Estimates, from a fitted model

For each compound: ML-estimated band-gap energy [electronvolts]; ML-estimated mean atomic volume [Å³]; ML-estimated temperature of fusion [K]
Ag2Ge0.02Si0.98Te3 0.76 29 861
LaAl$_{2}$BiO$_{6}$ 3.84 11.2 1756
CdSe$_{0.17}$S$_{0.83}$ 2.22 25 1593
KDyGeTe4 1.05 34 1066
NiPdTi2O6 2.04 10.5 1682
SeHgCl 2.36 27 630
Li$_{4}$Ge$_{2}$Te$_{5}$ 1.30 27 829
Sr$_{2}$ZnO$_{5}$ 3.74 13.6 1396
Ga2Mn0.6Se4Zn0.4 2.45 24 1263
Cs3Ta2Ag3Se7.6S0.4 [C2/c] 2.09 32 1073
Nb$_{2.76}$Ta$_{0.24}$Br$_{7}$ 0.46 26 1034
Sn$_{0.07}$Ge$_{0.93}$Se 1.11 24 806
Pb0.9Ag0.1Se 0.39 28 1127
Ga$_{2}$SnTe$_{3}$ 0.68 30 922
NdLiTe$_{2}$ 1.63 30 1540
Ga$_{1.1}$Fe$_{0.9}$O$_{3}$ 2.34 10.3 1735
YTeBO$_{2}$ 2.80 20 1393
K1.96Rb0.04Ca2Zr6O15 5.21 13.6 2284
Fe$_{0.1}$GePRu$_{0.9}$ 0.59 14.8 1419
Co$_{2.85}$In$_{0.15}$O$_{4}$ 1.45 9.4 1717
ErCsGeO4 5.32 17.2 1701
Cs$_{2}$Nb$_{2}$P$_{2}$S$_{11}$ 2.17 27 1016
Zn$_{0.55}$S$_{0.5}$Ga$_{0.45}$P$_{0.5}$ 2.60 20 1631
ErSiS$_{3}$ 2.79 22 1480
RbGa$_{3}$Se$_{5}$ 2.63 28 1112
CaTiSeS$_{2}$ 0.66 21 1378
Cs$_{2}$AgBi$_{0.7}$Sb$_{0.3}$Br$_{6}$ 2.14 36 814
NaYHf3S8 1.94 22 1652
Sn3AlSe4Cl 1.63 27 899
cesium selenide [#225] 3.14 46 921
Rb2Cr2Fe6B2O19 1.68 13.3 1269
HfS$_{1.15}$Se$_{0.85}$ 1.62 23 1689